Estimates, from a fitted model

For each compound: ML-estimated a-axis length [Å]; ML-estimated Debye temperature [kelvins]; ML-estimated volume per atom [Å³]; ML-estimated total thermal conductivity [W/(m K)]
DyY2IO4 (No. 123) | 4.16, 300, 17.53, 2.8
CsTe3O6F (No. 148) | 9.8, 200, 17.92, 0.9
Ho2PbGe2 (No. 127) | 6.7, 220, 23.0, 11
Na3Ca3GaAs4 (P63mc) | 9.3, 290, 25.1, 1.6
Hg3In2Si3O12 (Ia-3d) | 11.7, 360, 12.04, 2.8
SrCo4Cu9 (I4/mcm) | 7.5, 320, 13.37, 33
Sr2TbSbO6 (No. 225) | 7.3, 450, 14.22, 2.6
Ni3Sr2 (Ia-3) | 7.8, 220, 23.2, 18
MnCoV4O8 (No. 227) | 8.8, 500, 10.75, 5.2
GaCo2 (No. 194) | 4.03, 390, 11.69, 18
BaAs (No. 225) | 9.2, 200, 35.9, 1.5
Ce3B11Pt23 (No. 225) | 7.9, 240, 13.98, 17
ordered Sn0.25Si0.75 (No. 166) | 4.38, 410, 23.0, 24
HfH8N2Cl6 (No. 164) | 7.8, 220, 15.21, 1.3
HfGaNi (No. 190) | 7.2, 340, 15.44, 9
SbCa3BO3 (P63/mmc) | 5.02, 390, 18.29, 3.2
Ho2Re3Ge5 (No. 128) | 9.4, 300, 17.36, 4.9
Ru2AgSi (No. 225) | 6.01, 350, 13.79, 37
Cr0.25Rh0.75 (No. 229) | 3.94, 470, 13.50, 58
Mg0.7Al0.12Ni0.03Li0.15B2 (No. 191) | 3.79, 980, 9.46, 56
In3SbAs2 (F-43m) | 6.07, 230, 29.9, 9
Zr2GeB (No. 194) | 3.64, 450, 16.52, 23
V2P0.17As0.83C (No. 194) | 3.13, 600, 11.77, 23
TeBr4S (No. 79) | 10.0, 120, 33.2, 0.75
Rb2LiGaCl6 (No. 166) | 8.2, 210, 25.3, 0.8
AuIn0.6Zn0.4Sn2 (No. 164) | 4.96, 170, 23.2, 28
BaV0.48Co2As1.52O8 (No. 148) | 5.50, 370, 12.93, 2.2
Ca21Mn8Sb7N12 (No. 225) | 6.5, 350, 20.1, 2.5
YbRh3B2 (No. 191) | 5.57, 420, 12.60, 21
La2TiZrO7 (No. 227) | 10.1, 490, 13.45, 1.5
Dy3AsC (No. 221) | 4.68, 310, 21.5, 9
Y0.09Rh0.91 (No. 225) | 8.0, 410, 14.88, 52